Estimates, from a fitted model

Columns: ML-estimated band gap [eV]; ML-estimated polycrystalline shear modulus [gigapascals]; ML-estimated thermal conductivity [W/(m K)]; ML-estimated average atomic volume [Å³ per atom]; ML-estimated Debye temperature [K]
CdIn2O12P3Rb is 4.14 39 2.15 13.77 400
Zn0.06Mn0.94Ga2Se4 is 2.54 21 2.73 24.8 238
Si0.86Ge0.14O2 is 7.51 40 3.85 12.74 537
P21/m Li5InSe4 is 2.87 19 2.55 20.9 274
PdSe1.24S0.76 is 0.60 23 13.7 20.3 214
GeNa2O4Sr is 4.78 34 2.71 14.10 406
BiOCl0.58F0.42 is 3.39 32 1.02 16.89 216
Rb2Cd3(Co4O7)4 is 1.29 51 4.77 10.90 412